Compound & Symmetry & Method & Imaginary dielectric function ε$_{2}$ (interband only) at 1 eV \\
\hline
Fe2Rh2Sn & C2/c & ML-DFT (r2SCAN) & 33.0 \\